Estimates only: a machine-learned model predicted what each named method would give, and no value below is a calculation or measurement. Some random noise has been added.

Within the ML-estimated DFT-HSE06 approximation, the binding energy (positive if they attract) (between neutral defects) for Sb on Ti's site next to interstitial Co in anatase TiO2 (I41/amd) takes the value -0.1 eV.
Evaluating the complex binding energy (isolated defects minus complex) for neutral defects for a Mg–Hf defect pair (Mg_Si–Hf_Ge) in zinc blende Si0.5Ge0.5 (an ordered alloy) with ML-estimated DFT-HSE06 gives 1.4 eV.
The ML-estimated DFT-r2SCAN prediction for the segregation energy (best interface site versus semiconductor bulk, negative values favour pile-up) of the B interstitial at the boundary between Si(100) and a film of YNi (relaxed from COD 2106095) (remark: an idealized interface) is -4.4 eV.
For reference, the ML-estimated r²SCAN+rVV10 relaxed film-substrate work of separation for Fe(110) on WO3(001) with F at 1/3 monolayer coverage where the two meet (remark: this method failed a lab check: a work of adhesion's change between two substrates) is 1.0 J/m2.
The short answer is that the ML-estimated DFT-r2SCAN segregation energy for substitutional In on the Ge site at the buried interface of TiSi (FeB type)-covered Ge(111) (remark: an idealized interface) is -1.1 eV.
The predicted relaxed separation energy per unit area for Mo(110) on Mo-ended SrMoO3(001) with 3.2e14 C atoms per square centimetre trapped beneath the film (remark: not checked against measurements), using ML-estimated DFT-r2SCAN, is 1.8 J/m2.
Using ML-estimated r²SCAN+rVV10, we find that the relaxed work of separation for a film of Ag(111) on ReB2(11-20) with Si at a coverage of 0.85 ML at the interface (remark: this method has passed no lab check, and failed one on pairs that react) is 1.8 J/m2.
For an interstitial Sc atom at the Pd5B2/Ge(100) interface (remark: an idealized interface), ML-estimated DFT-r2SCAN gives the segregation energy (final minus initial energy as the dopant leaves the semiconductor interior for the best interface site) as about -3.3 eV.
With ML-estimated DFT-HSE06, the E_bind (neutral defects, positive means attraction) for the As–Be complex (As_O–Be_Sc) in cubic scandium sesquioxide (#206) is about 2.8 eV.
For reference, the ML-estimated DFT-r2SCAN bulk-to-interface segregation energy for a single S atom replacing Si at the SiGe(100) face beneath a layer of VPt3 (remark: an idealized interface) is -2.10 eV.
The short answer is that the ML-estimated DFT-HSE06 binding energy (positive if they attract) (between neutral defects) for a nearest-neighbor $\mathrm{S_{i}}$–$\mathrm{Mg_{Si}}$ pair in zinc-blende SiGe (an ordered alloy) is 1.19 eV.
In ML-estimated DFT-HSE06, the binding energy of the complex (neutral pair from neutral constituents, > 0 is attractive) associated with a pair made of vanadium at an interstitial site and fluorine substituting for oxygen in anatase titanium(IV) oxide is 0.4 eV.
ML-estimated DFT-HSE06 | Be_Si–Ca_Si in zinc-blende SiGe (alloy with ordered site occupancy) | association energy (neutral defects, positive if bound) | 1.1 eV
At the ML-estimated DFT-HSE06 level, the binding energy (positive if they attract) (between neutral defects) for the complex formed by a bismuth dopant on a silicon site and interstitial niobium in zinc-blende SiGe (an ordered alloy) is -0.1 eV.
